Estimates only: a machine-learned model predicted what each named method would give, and no value below is a calculation or measurement. Some random noise has been added.

Applied to a single Ru interstitial where MoNi3 meets Si(110) (remark: an idealized interface), ML-estimated r2SCAN gives the interfacial segregation energy as about -2.45 eV.
With the ML-estimated r2SCAN functional, the segregation energy per dopant atom for Te substituting for Si at the boundary between Si(111) and a film of Nb3Ir (remark: an idealized interface) works out to -1.6 eV.
Method: ML-estimated r2SCAN; property: interfacial segregation energy; structure: the amorphous Ta0.8Zr0.2O2.4/SiGe3(001) interface with an interstitial Mo atom (remark: an idealized interface; a learned potential made the glass); value: -0.42 eV.
Density functional theory with ML-estimated r2SCAN puts the best-site segregation energy (interface minus semiconductor interior) for substitutional Sb at the buried interface of VIr3-covered Ge(001) (remark: an idealized interface) at about -0.72 eV.
Estimated segregation energy per atom (most stable interface position minus a position inside the semiconductor) for the Rh/Si(001) interface with the W interstitial (remark: an idealized interface) (ML-estimated r2SCAN): -2.0 eV.
Going by ML-estimated r2SCAN, the dopant segregation energy (positive if the dopant prefers the semiconductor interior to every interface site) for substitutional Zn on the Si site sitting between the Ta2AlC film and the Si(001) surface (remark: an idealized interface) should be about -2.37 eV.
If ML-estimated r2SCAN is used for the Lu/Si(001) heterointerface hosting one Zn atom in place of a host Si atom (remark: an idealized interface), the resulting bulk-to-interface segregation energy is -2.08 eV.
We consider a single W interstitial located at the Ge(110)/YSi boundary (remark: an idealized interface), for which the ML-estimated r2SCAN best-site segregation energy is -3.4 eV.
With exchange and correlation described by ML-estimated r2SCAN, the segregation energy (final minus initial energy as the dopant leaves the semiconductor interior for the best interface site) for LaNi3 (relaxed from COD 1539220) on Si(111) with an interstitial Pd atom at the interface (remark: an idealized interface) is about -1.79 eV.
Result for a substitutional Ga atom at the Y5Si3 (Mn5Si3 type)/Ge(001) interface (remark: an idealized interface), ML-estimated r2SCAN level, interfacial segregation energy: -0.9 eV.
ML-estimated r2SCAN segregation energy per dopant atom for amorphous Ga0.7La0.3O1.5 on Si(001) with Ga substituting for Si at the interface (remark: an idealized interface; a learned potential made the glass): about 0.0 eV.
With the ML-estimated r2SCAN functional, the interfacial dopant segregation energy for a single Na interstitial at the interface that Ge(001) forms with C49-TiSi2 (C49) (remark: an idealized interface) works out to -1.7 eV.
For an interstitial W atom placed at the LaGe-on-SiGe(001) interface (remark: an idealized interface), we find the ML-estimated r2SCAN segregation energy to be -1.9 eV.
Modelling Se occupying one Si site at the interface of Lu on Si(111) (remark: an idealized interface) with ML-estimated r2SCAN, one finds that the segregation energy per dopant atom is -2.89 eV.
